Machine-learning estimates, not calculations

We ran ML-r2SCAN meta-GGA on N migration by the interstitial mechanism in CdTe [F-43m] (zinc-blende, charge +1) and found that its migration barrier is 0.86 eV.
When interstitial Au (Au_i) diffusion in rhombohedral LaAlO3 [R-3c] (charge state +1) is calculated with ML-estimated r2SCAN meta-GGA, the migration barrier is 1.12 eV.
We ran ML-HSE06 hybrid DFT on a Te–Ta defect pair (Te_O–Ta_Si) in ZrSiO4 [I41/amd] and found that its pairing energy (positive if bound) for Ta_Si′ + Te_O′ → (Ta_Si-Te_O)′′ is 1.17 eV.
When Cd on Ga's site next to Si on O's site in β-Ga2O3 [C2/m] is calculated with ML-HSE06 hybrid DFT, the pairing energy (positive if bound) for Cd_Ga× + Si_O••••• → (Cd_Ga-Si_O)••••• is 3.34 eV.
We ran estimated r2SCAN meta-GGA on Mn migration by the interstitial mechanism in HfO2 [Pca21] (polar orthorhombic, charge +2) and found that its migration barrier is 2.7 eV.
We ran surrogate r2SCAN meta-GGA on W migration by the vacancy mechanism in GaP [F-43m] (zinc-blende, on Ga's site, paired with a vacancy of Ga, charge -2) and found that its migration barrier is 2.49 eV.
When vacancy-assisted diffusion of substitutional Zr on Ga sites in wurtzite GaN [P63mc] (charge state -2) is calculated with estimated HSE06 hybrid DFT, the migration barrier is 2.42 eV.
When interstitial Na (Na_i) diffusion in rhombohedral LiTaO3 [R3c] (charge state +1) is calculated with surrogate r2SCAN meta-GGA, the migration barrier is 1.75 eV.
When Ga on C's site next to interstitial O in 4H-SiC [P63mc] is calculated with surrogate HSE06 hybrid DFT (remark: shallow levels aren't counted), the trap level Et − Ev (0/+) is 1.17 eV.
When a Li–Hf defect pair (Li_Si–Hf_Si) in low quartz (SiO2) is calculated with ML-predicted HSE06 hybrid DFT, the pairing energy (positive if bound) for EF at the CBM is 0.41 eV.
When N migration by the vacancy mechanism in NiSi2 [Fm-3m] (fluorite-type, on Si's site, paired with a vacancy of Si) is calculated with estimated r2SCAN meta-GGA, the migration barrier is 1.77 eV.
We ran surrogate HSE06 hybrid DFT on As on O's site next to a vacancy of O in MgO [Fm-3m] and found that its pairing energy (positive if bound) for As_O•• + V_O•• → (As_O-V_O)•••• is -0.37 eV.